| Crystal | Space group | Method | Separation between the lowest conduction band and the next one of the same spin [eV] |
|---|---|---|---|
| PuCuCsS3 | Cmcm | ML-r²SCAN+rVV10 | 0.02 |
| UAlBaO5 | C2/c | ML-r2SCAN meta-GGA | 0.04 |
| AlCoBeO4 | P4122 | ML-r²SCAN+U | 0.00 |
| Li2VO8Si2 | P21/c | ML-r²SCAN+U | 0.00 |
| YBiCo2Se5 | Cm | ML-r²SCAN+rVV10 | 0.11 |
| NpCrBa2O6 | Fm-3m | ML-r2SCAN meta-GGA | 0.04 |
| CoAl2Cl8 | P63 | ML-r²SCAN+U+rVV10 | 0.02 |
| Cr2BaSe4 | I4/m | ML-r²SCAN+rVV10 | 0.14 |